Surrogate-model predictions

film of tetragonal TiSb2 (112) on rhombohedral PdCoO2 (01-12)
functional: ML-predicted r²SCAN+rVV10
work of separation: 1.92 J/m^2

film of trigonal MgI2 (0001) on orthorhombic Ba2ZnSb2 (110)
functional: ML-predicted r²SCAN+rVV10
work of separation: 0.22 J/m^2

film of orthorhombic IrSi (010) on hexagonal TaSi2 (0001)
functional: ML-predicted r²SCAN+rVV10
work of separation: 3.79 J/m^2

film of C49 ZrSi2 (001) on cubic LaRh2 (110)
functional: ML-predicted r²SCAN+rVV10
work of separation: 3.87 J/m^2

film of fcc Al (100) on orthorhombic CsCuO (100)
functional: ML-predicted r²SCAN+rVV10
remark: this method failed a lab check: work of separation
work of separation: 0.84 J/m^2

film of rhombohedral Ni3S2 (10-11) on tetragonal FePt (101)
functional: ML-predicted r²SCAN+rVV10
work of separation: 2.11 J/m^2

film of δ-NbN (100) on cubic Si (100)
functional: ML-predicted r²SCAN+rVV10
remark: this method failed a lab check: work of separation
work of separation: 1.73 J/m^2

film of hexagonal PdTe (0001) on hexagonal SrCuAs (0001)
functional: ML-predicted r²SCAN+rVV10
remark: this method failed a lab check: work of separation
work of separation: 1.64 J/m^2

film of MAX-phase Ti2AlN (0001) on rhombohedral MoB2 (10-14)
functional: ML-predicted r²SCAN+rVV10
work of separation: 5.04 J/m^2

film of orthorhombic Ru5Si3 (100) on fcc Pd (100)
functional: ML-predicted r²SCAN+rVV10
work of separation: 4.19 J/m^2

interface between Ag (111) and CuAl2-type Ta2Si (101)
functional: ML-predicted r²SCAN+rVV10
remark: this method has passed no lab check, and failed one on pairs that react
work of separation: 2.5 J/m^2

Pnma PdSi(111) on I4/mmm TaNi2(001)
functional: ML-predicted r²SCAN+rVV10
work of separation: 4.04 J/m^2